A fitted model's guesses for known or invented materials (not first-principles results):

trigonal Ta2C(01-11) on monoclinic Al2O3(100) / ML-r2SCAN+rVV10 with HSE06 band edges (remark: this method failed a lab check) / Schottky barrier Φ_n: 2.18 eV
ScSb3Te6 [R-3m, no. 166] / ML-HSE06 hybrid DFT / estimated band gap: 1.02 eV
Pd(111)/TiO2-ended SrTiO3(001) / ML-r2SCAN+rVV10 (remark: this method failed a lab check) / work of separation: 1.38 J m-2
amorphous Sc0.8Nb0.2O1.7 on GaN / ML-r2SCAN with hybrid band edges (remark: a learned potential made the glass; this method failed a lab check) / conduction band offset (barrier for electrons): 1.36 eV
amorphous Sn0.55Al0.25Y0.2O1.775 / ML-r2SCAN meta-GGA (remark: a learned potential made the glass) / ε_s: 14.2
amorphous SiAlMgZrOxNy (Si:Al:Mg:Zr = 53:19:18:10, O:N = 66:34) / ML-r2SCAN+rVV10 (remark: a learned potential made the glass) / formation energy per atom (E_form): -2.39 eV atom⁻¹
Ni6Ga2N [P4/mmm], (110) surface / ML-r2SCAN meta-GGA / E_vac − E_F: 4.62 eV
amorphous SiO2–HfO2 dielectric stack incorporating a layer of Th–Ga–O with cation fractions of 75% Th and 25% Ga / ML-r2SCAN meta-GGA (remark: a learned potential made the glass; this method failed a lab check; the HfO2 is largely crystalline) / threshold voltage shift: -0.291 V
C18H14O2S2 [P-1, no. 2] / ML-r2SCAN+rVV10 / hole effective mass: 5.3 m₀
Ba2Zn3Se5(011) slab [Cmcm, no. 63], from the bulk band edges / ML-HSE06 hybrid DFT / VBM depth below vacuum: 5.62 eV
CuSi4Se8(111) slab [F-43m, no. 216] / ML-r2SCAN meta-GGA / r2SCAN-calculated hydrogen adsorption energy ΔE_H: -0.33 eV
InB3N4 [Cm, no. 8], In vacancy hopping, ion charge: 3, path: the easiest / ML-r2SCAN on a learned potential's paths / diffusion energy barrier: 1.07 eV
K2Sr2MgAs2P3 [C2/m] / ML-r2SCAN and r2SCAN+rVV10 / static relative permittivity: 10.7
Sc3Ni3Si(310) slab [C2/m, no. 12] / ML-RPBE / DFT-RPBE CH3 adsorption energy: 0.21 eV
SrO2(111) slab [C2/c, no. 15], from the bulk band edges / ML-HSE06 hybrid DFT / VBM depth below vacuum: 4.95 eV
NaLi5Cu4Be5Sn4SiS20 [I-4, no. 82], point defect Mg_Cu / an ML model of the study of a defect (r2SCAN, against HSE06's band edges) (remark: further charges may be stable) / mid-gap defect formation energy in the most favourable chemical-potential limit: 0.67 eV
Rb2Ge2Se5 [P-43m, no. 215] / ML-r2SCAN+rVV10 / shear elastic modulus: 6.5 GPa
Tl2MgTe2 [Cmc2_1, no. 36] / ML-r2SCAN meta-GGA / high-frequency dielectric constant ε_∞ (r2SCAN): 9.4
AgZn2AlS4 [I-42m], Ir on Zn's site / ML-DD-RSH-CAM (remark: further charges may be stable) / (0/1-) level relative to the valence band maximum: 2.97 eV
β-Al0.75In0.5Ga0.75O3/β-AlGaO3 interface, (010) orientation, at the in-plane lattice constant of β-Al0.5Ga1.5O3 / an ML model of a dielectric-dependent hybrid+SOC (remark: this method failed a lab check) / hole barrier from β-Al0.75In0.5Ga0.75O3 into β-AlGaO3: 0.10 eV
V6Ge2B [P-62m, no. 189] / ML-r2SCAN meta-GGA (remark: without LO-TO splitting) / maximum zone-center phonon frequency (no LO-TO splitting): 598 cm-1
RbNa2GaO3 [Cmcm, no. 63] / ML-r2SCAN meta-GGA / estimated band gap: 3.33 eV
Ca6GaN5 [P6_3/mcm, no. 193], point defect P_N / ML-r2SCAN with HSE06 band edges (remark: further charges may be stable) / (1+/0) level relative to the valence band maximum: 0.62 eV
amorphous Ta0.48Ti0.31W0.15Bi0.06O2.36 / ML-r2SCAN+rVV10 (remark: a learned potential made the glass) / modulus of elasticity in tension: 81 GPa